Properties predicted by machine learning for possibly hypothetical materials (not calculations):

Formula & Space group & Case & Theory & Result \\
\hline
CaSrCuO3 & C2/m & at 300 K & ML-DFT-r2SCAN & lattice thermal conductivity without isotope scattering 6.7 W/(m·K) \\
tetragonal AgGaS$_2$(101) deposited on cubic PbTe(100) & - & - & ML-r²SCAN+rVV10 with HSE06 band edges & valence band offset of AgGaS$_2$ with respect to PbTe -0.83 eV \\